Estimated by a model fitted to DFT

- tetragonal MoO2(101)/cubic La(100): ML-r²SCAN+rVV10 separation work 3.4 J/m^2
- P6/mmm LaCu2(10-10) on Fddd Sc2Te3(001): ML-r²SCAN+rVV10 (remark: this method failed a lab check: work of separation) separation work 1.45 J/m^2
- NiSi(111) (MnP structure)–Cu(001) interface: ML-r²SCAN+rVV10 (remark: this method has passed no lab check, and failed one on pairs that react) ideal work of separation (W_sep) 3.09 J/m^2
- orthorhombic BaBr2(001)/rhombohedral Bi2Te2S(0001): ML-r²SCAN+rVV10 separation work 0.25 J/m^2
- AuCu3-type TmIn3(111)/hexagonal Tb(10-10): ML-r²SCAN+rVV10 separation work 2.28 J/m^2
- tetragonal Ti5Se4(110)/hexagonal Hf2S(10-12): ML-r²SCAN+rVV10 separation work 2.29 J/m^2
- SiO2(0001) (quartz structure)–Ca(001) interface: ML-r²SCAN+rVV10 (remark: this method failed a lab check: a work of adhesion's change between two substrates) ideal work of separation (W_sep) 0.3 J/m^2
- hexagonal Ti2GaC(0001)/rhombohedral NdAlO3(10-14): ML-r²SCAN+rVV10 (remark: this method failed a lab check: work of separation) separation work 2.79 J/m^2